Task: estimate the ML-DFT-r2SCAN result for PdCaLa<sub>2</sub>O<sub>6</sub> (10-11) (space group R-3c).
Answer: surface energy γ 1.38 J/m2

Task: estimate the ML-DFT-r2SCAN result for Ga<sub>6</sub>CuLa<sub>2</sub> (01-12) (space group R3m).
Answer: surface energy γ 0.97 J/m2

Q: What does ML-DFT-r2SCAN give for Fe<sub>4</sub>Sb<sub>2</sub>As<sub>3</sub>Se<sub>3</sub> (01-12) (space group P-3m1)?
A: The surface energy γ is 0.55 J/m2.

Task: estimate the ML-r2SCAN+rVV10 result for Ac<sub>2</sub>KAsTe<sub>2</sub> (01-12) (space group P-3m1).
Answer: surface energy γ 0.53 J/m2

Task: estimate the ML-r2SCAN+U result for TiSr<sub>2</sub>CaO<sub>5</sub> (111) (space group P4/ncc).
Answer: surface energy γ 0.94 J/m2

Q: What does ML-DFT-r2SCAN give for InMn<sub>21</sub>Ta<sub>2</sub>Si<sub>7</sub>N<sub>9</sub> (001) (space group Cmcm)?
A: The surface energy γ is 1.46 J/m2.

Task: estimate the ML-DFT-r2SCAN result for IrLaCa<sub>2</sub>O<sub>6</sub> (100) (space group P2<sub>1</sub>/c).
Answer: surface energy γ 1.04 J/m2

Q: What does ML-DFT-r2SCAN give for the (210) surface of Ru2ZrAl (space group Fm-3m)?
A: The surface energy γ is 2.45 J/m2.